A machine-learned model estimated all of the following values to approximate the stated functional; they are not calculations or measurements. Some random noise has been added.

Entry for substitutional Ga sitting between the Rh2Ge film and the Ge(111) surface (remark: an idealized interface): ML-estimated r2SCAN segregation energy (best interface site versus semiconductor bulk, negative values favour pile-up) = -0.2 eV.
The predicted dopant segregation energy (positive if the dopant prefers the semiconductor interior to every interface site) for one Ag atom in an interstitial position at the boundary between Ge(111) and a film of Er5Si3 (remark: an idealized interface), using ML-estimated r2SCAN, is -2.3 eV.
We consider the Co_i defect at the buried interface of NiGe (MnP type)-covered Si(110) (remark: an idealized interface), for which the ML-estimated r2SCAN dopant segregation energy (best interface site relative to the semiconductor interior, negative if the interface is preferred) is -1.8 eV.
For the segregation energy (best interface site versus semiconductor bulk, negative values favour pile-up) of the Nb/Ge(001) heterointerface hosting an extra Cl atom between lattice sites (remark: an idealized interface), ML-estimated r2SCAN yields -2.95 eV.
Our ML-estimated r2SCAN estimate of the interface segregation energy for amorphous Y2Zr2O7 on Si3Ge(001) with an interstitial Pd atom at the interface (remark: an idealized interface; a learned potential made the glass) is -0.46 eV.
Density functional theory with ML-estimated r2SCAN puts the solute segregation energy (energy with the dopant at its preferred interface site less that with it in the semiconductor) for a single Bi atom replacing Si at the plane of contact between Ta2B (relaxed from COD 1511330) and Si(111) (remark: an idealized interface) at -0.97 eV.
With the ML-estimated r2SCAN functional, the segregation energy (negative when the best interface site is more stable than a site inside the semiconductor) for the Cu_i defect at the junction of Ba (bcc) and SiGe(110) (remark: an idealized interface) works out to -1.8 eV.
For the segregation energy for Al at a site normally held by Si sitting between the ZrAs film and the Si(111) surface (remark: an idealized interface), the ML-estimated r2SCAN value is -1.3 eV.
If you need the segregation energy (dopant energy at the best interface site minus that inside the semiconductor) for Sr5Si3 (relaxed from COD 8101453) on SiGe(001) with the C-on-Si substitution at the interface (remark: an idealized interface), ML-estimated r2SCAN gives -0.9 eV.
